Estimated by a model fitted to DFT

estimated r²SCAN+rVV10 run on tetragonal GeO2(100) covered by tetragonal BaO2(110) finished: ideal work of separation = 0.59 J/m^2
estimated r²SCAN+rVV10 run on rhombohedral InF3(01-12) covered by monoclinic BiO2(100) finished: ideal work of separation = 0.37 J/m^2
estimated r²SCAN+rVV10 run on orthorhombic CaZrO3(100) covered by tetragonal BaSrTi2O6(100) [perovskite (110)] finished: ideal work of separation = 2.75 J/m^2
estimated r²SCAN+rVV10 run on ilmenite-type CaSnO3(01-12) covered by rhombohedral Ni3S2(10-11) (remark: this method failed a lab check: work of separation) finished: ideal work of separation = 1.13 J/m^2
estimated r²SCAN+rVV10 run on orthorhombic BaZnOS(110) covered by tetragonal Ti2N(110) (remark: this method failed a lab check: work of separation) finished: ideal work of separation = 3.53 J/m^2
estimated r²SCAN+rVV10 run on Pm-3m TbMg(100) on Pna21 CdP2(100) (remark: this method failed a lab check: work of separation) finished: ideal work of separation = 2.26 J/m^2
estimated r²SCAN+rVV10 run on CuAu-type NbIr(110) covered by bcc Cr(100) finished: ideal work of separation = 4.27 J/m^2
estimated r²SCAN+rVV10 run on Fm-3m Co2FeAl(111) on Fm-3m ThO2(111) (remark: this method failed a lab check: work of separation) finished: ideal work of separation = 2.23 J/m^2
estimated r²SCAN+rVV10 run on Pm-3m ScPd3(111) on P63/mmc Hf3Al3C5(0001) finished: ideal work of separation = 3.63 J/m^2
estimated r²SCAN+rVV10 run on orthorhombic ScGe(010) covered by hexagonal Dy(0001) finished: ideal work of separation = 2.08 J/m^2
estimated r²SCAN+rVV10 run on I41/amd Mo2N(100) on Im-3m Mo(110) finished: ideal work of separation = 4.36 J/m^2
estimated r²SCAN+rVV10 run on Pm-3m ThRh3(111) on P-62m Pd2Si(0001) finished: ideal work of separation = 3.41 J/m^2